Rough figures, taken from calculations and perturbed at random.

The approximate r2SCAN number for the segregation energy (from the interior of In0.5Al0.5As) of Cl_i at the In0.5Al0.5As/InP(001) heterointerface (incorporated dose: 1.43x10^14 at/cm2) (remark: a nearly equal site gives another shift) is about 0.00 eV.
For a system consisting of an interfacial Al_Ge or Al_Si defect in the Si0.75Ge0.25/Si(110) heterostructure (incorporated dose: 0.6x10^14 at/cm2) (remark: the alloy is an ordered stand-in), the approximate r2SCAN segregation energy (from the interior of Si0.75Ge0.25) is about -0.04 eV.
The approximate r2SCAN result for the segregation energy (from the interior of Si0.25Ge0.75) of interstitial lithium at the interface of germanium grown on (001)-oriented Si0.25Ge0.75 (incorporated dose: 0.79x10^14 at/cm2) (remark: the alloy is an ordered stand-in) is about 0.01 eV.
Within the approximate r2SCAN approximation, the segregation energy (from the interior of In0.25Ga0.75As) for Sn in place of Ga or In at the interface of In0.25Ga0.75As on GaAs(001) (1.56×10¹⁴ per cm²) takes the value about 0.0 eV.
According to approximate HSE06, the segregation energy (from the interior of Si0.5Ge0.5) for an interstitial lithium impurity at the film-substrate interface of Si0.5Ge0.5 on Si(110) (incorporated dose: 1.19x10^14 at/cm2) (remark: the alloy is an ordered stand-in) equals -0.03 eV.
Q: What is the approximate r2SCAN segregation energy (from the interior of Si) for Zn substituting for Ge or Si at the Ge/Si(001) heterointerface (incorporated dose: 1.69x10^14 at/cm2)? A: about -0.84 eV.
Approximate r2SCAN segregation energy (from the interior of Si) for an interfacial Al_Ge or Al_Si defect in the Si0.5Ge0.5/Si(111) heterostructure (incorporated dose: 1.95x10^14 at/cm2) (remark: the alloy is an ordered stand-in): about -0.35 eV.
In the case of Bi in place of As or P at the interface of In0.5Al0.5As on InP(001) (1.43×10¹⁴ per cm²), the segregation energy (from the interior of InP) from approximate HSE06 is about 0.00 eV.
For silicon substituted for gallium or indium at the interface between In0.5Ga0.5As and the InP(001) substrate (incorporated dose: 1.43x10^14 at/cm2) (remark: another sort of site lies lower), the segregation energy (from the interior of In0.5Ga0.5As) expected from approximate HSE06 is about 0.04 eV.
Result for Bi in place of Ge or Si at the interface of Ge on Si(111) (1.95×10¹⁴ per cm²), approximate HSE06 level, segregation energy (from the interior of Si): 0.0 eV.
